Machine-learning estimates, not calculations

HfO2 in Pca21, Mg on Hf's site next to P on O's site; ML-HSE06; binding energy (Mg(Hf)[-2] + P(O)[+5] ⇌ (Mg(Hf)-P(O))[+3], > 0 is attractive): 3.67 eV
monoclinic ZrO2 in P21/c, P on O's site next to interstitial Ni; estimated HSE06; binding energy (neutral pair from neutral constituents, > 0 is attractive): 1.87 eV
hafnium zirconate in Pc, no. 7, C interstitial neighboring Ge incorporated on the Zr sublattice, chemically ordered alloy; ML-predicted HSE06; binding energy (Ge(Zr)[0] + C(i)[+4] ⇌ (Ge(Zr)-C(i))[+4], > 0 is attractive): 1.16 eV
wurtzite beryllia, Ta incorporated on the Be sublattice neighboring N incorporated on the O sublattice; ML-HSE06; binding energy (N(O)[-1] + Ta(Be)[0] ⇌ (N(O)-Ta(Be))[-1], > 0 is attractive): 0.57 eV
β-gallia, Zn incorporated on the Ga sublattice neighboring In incorporated on the Ga sublattice; ML-HSE06; binding energy (In(Ga)[0] + Zn(Ga)[+1] ⇌ (In(Ga)-Zn(Ga))[+1], > 0 is attractive): 0.01 eV
elemental silicon, Cr interstitial neighboring a substitutional Ag impurity; ML-estimated HSE06; binding energy (Ag(Si)[-2] + Cr(i)[+1] ⇌ (Ag(Si)-Cr(i))[-1], > 0 is attractive): 1.64 eV
3C-carborundum in F-43m, no. 216, O interstitial neighboring S incorporated on the C sublattice; surrogate HSE06; binding energy (neutral pair from neutral constituents, > 0 is attractive): 0.07 eV
hexagonal La2O3 in P-3m1, Si on O's site next to interstitial N; ML-estimated HSE06; binding energy (Si(O)[+4] + N(i)[-1] ⇌ (Si(O)-N(i))[+3], > 0 is attractive): 2.55 eV
beta-Si3N4 in P63/m, Mn on Si's site next to Sn on Si's site; ML-predicted HSE06; binding energy (Fermi energy at the valence band edge, > 0 is attractive): 0.12 eV
disilicon dinitride oxide in Cmc2_1, no. 36, Na interstitial neighboring Ti incorporated on the Si sublattice; estimated HSE06; binding energy (Ti(Si)[0] + Na(i)[+1] ⇌ (Ti(Si)-Na(i))[+1], > 0 is attractive): 0.31 eV
h-boron nitride, Be incorporated on the B sublattice neighboring As incorporated on the B sublattice; ML-estimated HSE06; binding energy (neutral pair from neutral constituents, > 0 is attractive): 3.11 eV
alpha-aluminium oxide, Ni interstitial neighboring Zr incorporated on the Al sublattice; surrogate HSE06; binding energy (Zr(Al)[0] + Ni(i)[0] ⇌ (Zr(Al)-Ni(i))[0], > 0 is attractive): 0.89 eV